{"formula": "NaBaGaWO6", "sg": "P1", "xc": "ML-DFT-r2SCAN", "predicted band gap [eV]": 3.42}
{"formula": "interface of In0.75Al0.0625Ga0.1875P with Si0.71875Ge0.21875Sn0.0625, coherently strained to (110)-oriented Ge", "xc": "ML-HSE06 with spin–orbit coupling", "remark": "this method failed a lab check", "hole barrier from the first layer into the second [eV]": -0.47}
{"formula": "Y5Si3 on ZnSe(110)", "xc": "ML-DFT-r2SCAN", "interface energy [J/m²]": -1.53}
{"formula": "two-layer TaMn2Pt3", "xc": "ML-r2SCAN+rVV10", "remark": "this method failed a lab check", "work of separation [J/m²]": 0.427}
{"formula": "orthorhombic C3H2F3N", "sg": "P212121, #19", "xc": "ML-DFT-r2SCAN", "shear modulus [GPa]": 4.59}
{"formula": "cubic GaP (110)/hexagonal ZnO (0001)A junction", "xc": "ML-r2SCAN+rVV10", "remark": "this method failed a lab check", "work of separation [J/m²]": 1.47}
{"formula": "monoclinic Cs2NaCoO2", "sg": "P21/c, #14", "xc": "ML-DFT-r2SCAN", "hole mass [m_e]": 17.1}
{"formula": "LiY4Si3", "sg": "I4/mcm", "xc": "ML-DFT-r2SCAN", "remark": "without LO-TO splitting", "highest zone-center phonon [cm-1]": 398}
{"formula": "rhombohedral Zn2In6GaNi3", "sg": "R-3, #148", "xc": "ML-DFT-PBEsol", "resistivity at 300 K [μΩ cm]": 13.7}
{"formula": "Sr2ZnSbP", "sg": "Cmc21", "xc": "ML-r2SCAN+rVV10", "mean lattice thermal conductivity with one isotope of each element at 300 K by the Boltzmann equation in r2SCAN [W/(m K)]": 2.13}
{"formula": "interface of In0.25Ga0.75Sb with CdS, coherently strained to (001)-oriented GaSb", "xc": "ML-HSE06 with spin–orbit coupling", "remark": "this method failed a lab check", "electron barrier from the first layer into the second [eV]": -0.43}
{"formula": "cubic CsH (111)/orthorhombic RuSb2 (101) junction", "xc": "ML-r2SCAN+rVV10", "remark": "this method failed a lab check", "work of separation [J/m²]": 0.43}
{"formula": "KBaSiO3(OH)", "sg": "P21", "xc": "ML-DFT-r2SCAN", "hole mass [m_e]": 6.3}
{"formula": "rhombohedral TlMg2SbO6", "sg": "R-3, #148", "xc": "ML-r2SCAN+rVV10", "remark": "without LO-TO splitting", "highest zone-center phonon [cm-1]": 681}
{"formula": "monoclinic CsAs5O8", "sg": "C2/m, #12", "xc": "ML-r2SCAN+U", "formation energy [eV/atom]": -1.43}
{"formula": "La2SnO5", "sg": "Pbam", "xc": "ML-DFT-HSE06", "electronic permittivity": 4.14}